A fitted model's guesses for possibly hypothetical materials.

crystal; symmetry; theory; width of the hyperbolic region [eV]
AsLaPt10; Pmmm; ML-r²SCAN; 0.000
LaAu5Ru2; Immm; ML-r²SCAN; 0.000
W2Pd3; R-3m; ML-r²SCAN; 0.000
VCrSn4Te2Se3; C2; ML-r²SCAN+rVV10; 0.000
Mg4RhPt2; C2/m; ML-r²SCAN; 0.000
Ba6Ca2Ge4Sb12Te3Pt13; R3; ML-r²SCAN; 0.000
Ca3YAl4Ag3Ge2; Pm; ML-r²SCAN; 0.000
PdAsTe; Pnna; ML-r²SCAN; 0.000
LaPd4Zn4; P4_2/nmc; ML-r²SCAN; 0.000
BaScAsS; R3m; ML-r²SCAN+rVV10; 0.000
Sc2TaPd; Pmm2; ML-r²SCAN; 0.000
WPd2Au; P4/mmm; ML-r²SCAN; 0.000
La4IrSb; Cm; ML-r²SCAN; 0.000
BaSr3Mg3Tl9In16; P2/c; ML-r²SCAN; 0.000
Ca3Ag7Pd8Au5; Pmm2; ML-r²SCAN; 0.000
Zr2Lu5Pt2Pd; P4/mbm; ML-r²SCAN; 0.000